# A fitted model's guesses for possibly hypothetical materials

When In0.5Al0.1875Ga0.3125P/Al0.5Ga0.5As0.4375Sb0.5625 on GaAs(001) is calculated with ML-HSE06 + SOC (remark: this method failed a lab check), the electron barrier from the first layer into the second is 0.0 eV.
We ran ML-DD-r2SCANH with spin-orbit coupling on Ga7AlSe20 in Cm, #8 and found that its estimated band gap is 2.0 eV.
We ran ML-r2SCAN+rVV10 with HSE06 band edges on monolayer MoS2 on PtTe2 (remark: this method failed a lab check) and found that its electron barrier is 0.4 eV.
We ran ML-r2SCAN+rVV10 on the (110) facet of Ti6Pd7Al16 in Fm-3m, #225 and found that its surface energy is 1.8 J/m².
When the (111) facet of Os2TaIn in Fm-3m, #225 is calculated with ML-r2SCAN, the surface energy is 2.8 J/m².
When the AgTa0.25Sb0.75O3/PbSn0.25Ti0.75O3 heterojunction on SrTiO3(001) is calculated with an ML model of a dielectric-dependent hybrid + SOC (remark: this method failed a lab check), the hole barrier from the first layer into the second is -0.6 eV.
We ran ML-r2SCAN with HSE06 band edges on the AlN (0001)/NbN interface (remark: this method failed a lab check) and found that its electron barrier is 3.2 eV.
We ran ML-r2SCAN on Ni3La on top of a-ZrO2 (remark: a learned potential made the glass) and found that its unrelaxed work of separation is 2.6 J/m².
When the (01-12) facet of Ta9AlSn2 in P-3c1, #165 is calculated with ML-PBEsol, the work function is 4.2 eV.
We ran ML-HSE06 on Ba3In2Te17As12 in C2/m, #12 and found that its estimated band gap is 0.7 eV.
We ran ML-r2SCAN on the (001) facet of RbKLi2S2 in P4mm, #99 and found that its surface energy is 0.2 J/m².
When bilayer CuTeBr is calculated with ML-r2SCAN+rVV10 (remark: this method failed a lab check), the work of separation is 0.32 J/m².
When K(i) in KAsSe2 in Pbca, #61 (in the growth limit that most favours this defect) is calculated with ML-r2SCAN+rVV10 with HSE06 band edges (remark: further charges may be stable), the formation energy with Fermi level in mid gap is 1.8 eV.
We ran ML-r2SCAN on the (011) surface of Sc4HfN5 in Pma2 and found that its work function is 2.5 eV.
When Sc2Al4CrCo8Ir in P-42m, #111 is calculated with ML-r2SCAN, the shear modulus is 99 GPa.
When the In0.5Ga0.5P/In0.125Al0.3125Ga0.5625P heterojunction on GaAs(001) is calculated with ML-HSE06 + SOC (remark: this method failed a lab check), the electron barrier from the first layer into the second is -0.1 eV.